Estimated by a model fitted to DFT

copper (111) on a LaNi2 (100) substrate | estimated r²SCAN+rVV10 | work of interfacial separation 2.98 J/m^2
Cr(110) on LaPO4(010) (monazite structure) | estimated r²SCAN+rVV10 (remark: this method failed a lab check: a work of adhesion's change between two substrates) | work of separation (WoS) 0.84 J/m^2
I-42d ZnSnAs2(101) on R-3m Al4C3(0001) | estimated r²SCAN+rVV10 | work of interfacial separation 0.47 J/m^2
diniobium carbide (100) on a cuprous oxide (111) substrate | estimated r²SCAN+rVV10 (remark: this method failed a lab check: work of separation) | work of interfacial separation 2.74 J/m^2
tungsten diphosphide (021) on a zirconium monogermanide (010) substrate | estimated r²SCAN+rVV10 | work of interfacial separation 2.28 J/m^2
Zr2Ni (101) on a zinc germanium phosphide (110) substrate | estimated r²SCAN+rVV10 (remark: this method failed a lab check: work of separation) | work of interfacial separation 3.33 J/m^2
P42/mnm NiF2(110) on Fm-3m KBr(110) | estimated r²SCAN+rVV10 | work of interfacial separation 0.66 J/m^2
R-3 ZnSnF6(01-12) on Cm AlGa3N4(010) [wurtzite (11-20)] | estimated r²SCAN+rVV10 | work of interfacial separation 1.78 J/m^2
titanium (0001) bonded to zirconia (001) (tetragonal zirconia structure) | estimated r²SCAN+rVV10 (remark: this method failed a lab check: a work of adhesion's change between two substrates) | work of separation (WoS) 3.42 J/m^2
Cu3VS4 (100) on a zinc monoarsenide (001) substrate | estimated r²SCAN+rVV10 | work of interfacial separation 0.75 J/m^2
Co2FeAl (110) on a gadolinium scandate (100) substrate | estimated r²SCAN+rVV10 (remark: this method failed a lab check: work of separation) | work of interfacial separation 1.66 J/m^2
hexagonal molybdenum ditelluride (0001) on a SrCaSi (001) substrate | estimated r²SCAN+rVV10 | work of interfacial separation 0.68 J/m^2
SrGa4 (112) on a barium peroxide (001) substrate | estimated r²SCAN+rVV10 (remark: this method failed a lab check: work of separation) | work of interfacial separation 1.18 J/m^2
P4/mmm TiAl(001) on P6/mmm YCu5(11-21) | estimated r²SCAN+rVV10 | work of interfacial separation 3.48 J/m^2
ruthenium aluminide (110) on a chrome carbide (100) substrate | estimated r²SCAN+rVV10 | work of interfacial separation 4.59 J/m^2
R-3m NaYS2(0001) on P21/m PbTi3O7(001) | estimated r²SCAN+rVV10 | work of interfacial separation 1.02 J/m^2